Estimates, from a fitted model

Columns: ML-estimated work function Φ [electron volts]; ML-estimated melting point [kelvins]; ML-estimated thermal conductivity [W/mK]
Sr₃Si₅ is 2.97 1500 7.9
N₂Ni₁.₃₅Sn₀.₆₅ is 4.96 1400 17.4
La₀.₁Sr₀.₉B₆ is 2.94 2700 19.5
InHg₂BiS₅ is 5.37 990 0.64
La0.3Sr0.7B6 is 2.53 2800 24.3
TaTeH₆C₂F₅ is 5.02 460 1.37
CsInP₂S₇ is 4.78 950 0.87
CsSb2Os2 is 1.56 1600 6.2
TmFeS3 is 4.75 1500 1.75
CaPt6 is 4.87 2000 33.9
IrO₅ is 6.18 390 4.87
Co₂O is 4.59 1500 18.6
Mo₃Ru₇W is 4.86 2200 25.1
Ca₀.₇₅Y₀.₂₅ is 2.93 1000 30.1
Sn₂GeTe₄ is 4.94 770 0.66
Sc₁₀Te₃ is 3.26 2000 7.0
BiSbTeS₂ is 5.25 920 0.68
ScB₁.₈₄Si₀.₁₆ is 4.03 2500 39.9
Sr₇RhAu₃ is 2.53 980 5.4
BaBr₆ is 5.23 490 0.467
Mg₀.₈Ru₀.₂B₂ is 4.14 1900 39.2
Ga₁.₉₈Ge₀.₀₂O₃ is 3.61 2000 11.6
SnS₁.₂₈Se₀.₇₂ is 5.08 950 3.88
RbCu2Pd6 is 3.26 1400 44.7